Calculated results with some random noise added

Formula	Symmetry	Case	Functional	Remark	Result
C	Fd-3m	B migration by the interstitial mechanism, diamond-cubic, charge +1	approximate HSE06 hybrid DFT	-	three-dimensional migration energy 0.91 eV
zinc blende gallium antimonide	F-43m, no. 216	interstitial carbon diffusion, neutral	approximate r2SCAN meta-GGA	-	three-dimensional migration energy 0.08 eV
wurtzite beryllium oxide	P6<sub>3</sub>mc, no. 186	diffusion of oxygen-site sulfur via oxygen vacancies, neutral	approximate r2SCAN meta-GGA	At the highest saddle the closed shell isn't the lowest electronic state	migration energy for two-dimensional diffusion in the (0 0 1) plane 5.57 eV